Values estimated by a neural network for known or invented materials:

crystal  space group  system  method  remark  result
Pt7Pd7Bi6  C2/m, monoclinic  -  ML-r2SCAN+rVV10  -  predicted band gap 0.0 eV
Zn4Mg3Ca3Li4P8  P2_1/m, monoclinic  -  ML-r²SCAN  -  mean electron mass 0.5 m_e
Cu2Na3SbS3O3  I-4, tetragonal  (310) surface plane, from the bulk band edges  ML-HSE  -  ionization energy 5.8 eV
Hg0.5Zn0.125Mg0.375S0.375Se0.5Te0.125/Al0.625Ga0.375As0.3125Sb0.6875 on GaSb(110)  -  -  ML-HSE06 + spin-orbit coupling  this method failed a lab check  hole barrier from the first layer into the second -1.0 eV
SnLi2Se3  Cc, monoclinic  -  ML-r2SCAN+rVV10  -  predicted band gap 1.7 eV
Ia-3 La2O3(110) on P3121 AlAsO4(0001)  -  -  ML-r2SCAN+rVV10  this method failed a lab check  work of separation 2.0 J/m²
HfZrGe  P4/nmm, tetragonal  -  ML-r²SCAN  -  bulk modulus 132 GPa
monolayer SnO contacted by Zr(0001)  -  -  ML-r2SCAN+rVV10  -  unrelaxed work of separation 1.6 J/m²
Cu(001)/Ti-terminated Ti2GaC(0001) (211 MAX type)  -  -  ML-r2SCAN+rVV10  this method failed a lab check  work of separation 4.3 J/m²
BaLaSb2O3N3  P1  (001) surface  ML-r²SCAN  -  surface energy 0.8 J/m2
Zr2HgLiF11  I4/m, tetragonal  -  ML-r²SCAN  -  mean electron mass 1.3 m_e
GaPdMg2Ba  P4/mmm, tetragonal  -  ML-r²SCAN  -  energy of formation -0.4 eV/atom
Al2HgSiP4  I-42m, tetragonal  (101) surface plane  ML-r²SCAN  -  surface energy 1.0 J/m2
Li3GeAs3Te7  R3, rhombohedral  Br atom occupying a Te lattice site (Br(Te))  ML-r2SCAN+rVV10 with HSE06 band edges  further charges may be stable  transition level above valence band (+1/0) 0.8 eV
fcc copper  -  silicon dissolved at low concentration  ML-r²SCAN  -  heat of solution from its element -0.2 eV
largely disordered SrTi gate on a-HfSiO4  -  -  ML-r²SCAN  a learned potential made the glass; this method failed a lab check  effective work function 3.6 eV